Estimated by a model fitted to DFT

ML-HSE06 predicts that an iron interstitial beside fluorine substituting for oxygen in α-Al2O3 (remark: shallow levels aren't counted) has an energy of the +3/+2 transition below the conduction band bottom of 5.44 eV.

ML-predicted HSE06 gives a single Ca atom replacing Hf next to one Ca atom in place of a host Hf atom in m-HfO2 a binding energy of the complex formed via Ca_Hf(-1) + Ca_Hf(0) → Ca_Hf–Ca_Hf(-1) of 1.07 eV.

ML-estimated HSE06 predicts that a single C atom replacing O and an interstitial Co atom on neighbouring sites in monoclinic Ga2O3 (remark: shallow levels aren't counted) has a ε(+5/+2) − E_V of 1.65 eV.

ML-predicted HSE06 predicts that the nearest-neighbour configuration of Fe at an interstitial site and a single Mg atom replacing Ge in diamond-cubic Ge has a binding energy (positive if they attract) (between neutral defects) of 1.55 eV.